At the ML-r2SCAN+rVV10 level, Ge12As65S23 glass (remark: a learned potential made the glass) shows a modulus of elasticity of 27 GPa. According to ML-r2SCAN+rVV10, Ge17Sb23Se60 glass (remark: a learned potential made the glass) has a modulus of elasticity of 18 GPa. At the ML-r2SCAN+rVV10 level, Cu82Si8N2H8 glass (2.760 g/cc) (remark: a learned potential made the glass) shows a modulus of elasticity of 166 GPa. According to ML-r2SCAN+rVV10, amorphous Hf80P20 oxynitride with 40% N (remark: a learned potential made the glass) has a modulus of elasticity of 149 GPa. At the ML-r2SCAN+rVV10 level, Fe18Sb7Se75 glass (remark: a learned potential made the glass) shows a modulus of elasticity of 19 GPa. At the ML-r2SCAN+rVV10 level, amorphous Sb15Te48Se37 (remark: a learned potential made the glass) shows a modulus of elasticity of 19 GPa. According to ML-r2SCAN+rVV10, Hf0.57Zr0.26La0.17O0.958N0.638 glass (remark: a learned potential made the glass) has a modulus of elasticity of 136 GPa. According to ML-r2SCAN+rVV10, amorphous Si55Al24Hf11Zr10 oxynitride with 16% N (remark: a learned potential made the glass) has a modulus of elasticity of 113 GPa. According to ML-r2SCAN, Mo77Hf23 glass (remark: a learned potential made the glass; the modulus is about 15% above a fully relaxed glass's) has a modulus of elasticity of 134 GPa. According to ML-r2SCAN+rVV10, (Sc2O3)0.55(Al2O3)0.36(La2O3)0.09 glass (remark: a learned potential made the glass) has a modulus of elasticity of 130 GPa. At the ML-r2SCAN+rVV10 level, amorphous In93Ge7 oxide (remark: a learned potential made the glass) shows a modulus of elasticity of 107 GPa. At the ML-r2SCAN+rVV10 level, (TiO2)0.87(Lu2O3)0.068(Al2O3)0.062 glass (remark: a learned potential made the glass) shows a modulus of elasticity of 127 GPa. At the ML-r2SCAN+rVV10 level, As21Sb29Se50 glass (remark: a learned potential made the glass) shows a modulus of elasticity of 19 GPa. According to ML-r2SCAN+rVV10, (Ta2O5)0.791(ZrO2)0.182(Nb2O5)0.027 glass (remark: a learned potential made the glass) has a modulus of elasticity of 94 GPa. At the ML-r2SCAN+rVV10 level, amorphous Y39Nb35Ti26 oxide (remark: a learned potential made the glass) shows a modulus of elasticity of 105 GPa. At the ML-r2SCAN+rVV10 level, La74C26 glass (2.376 g/cc) (remark: a learned potential made the glass) shows a modulus of elasticity of 45 GPa. At the ML-r2SCAN+rVV10 level, Ge32As6Te15Se47 glass (remark: a learned potential made the glass) shows a modulus of elasticity of 19 GPa. According to ML-r2SCAN+rVV10, (ZnO)0.73(GeO2)0.17(WO3)0.1 glass (remark: a learned potential made the glass) has a modulus of elasticity of 80 GPa. According to ML-r2SCAN+rVV10, amorphous Si53Al33Y14 oxynitride with 30% N (remark: a learned potential made the glass) has a modulus of elasticity of 136 GPa. According to ML-r2SCAN+rVV10, amorphous Nb32Mg30Ba23Ta15 oxide (remark: a learned potential made the glass) has a modulus of elasticity of 73 GPa. At the ML-r2SCAN+rVV10 level, (Al2O3)0.471(SrO)0.529 glass (remark: a learned potential made the glass) shows a modulus of elasticity of 86 GPa. According to ML-r2SCAN+rVV10, Lu36Te64 glass (remark: a learned potential made the glass) has a modulus of elasticity of 37 GPa. According to ML-r2SCAN+rVV10, Si0.74B0.26O0.712N0.772 glass (remark: a learned potential made the glass) has a modulus of elasticity of 140 GPa. At the ML-r2SCAN+rVV10 level, amorphous Ta82H18 at 1.605 g/cm³ (remark: a learned potential made the glass) shows a modulus of elasticity of 129 GPa.